Machine-learning estimates:

Ba6RhAg2 [P21/c] / ML-GGA-PBEsol / resistivity ρ at 300 K: 119 μΩ·cm
Dy$_2$O$_2$S (dysprosium oxysulfide) [P-3m1, no. 164] / ML-r2SCAN+rVV10 / r2SCAN-BTE orientationally averaged lattice thermal conductivity at 300 K in the isotopically pure limit: 17.4 W/(m·K)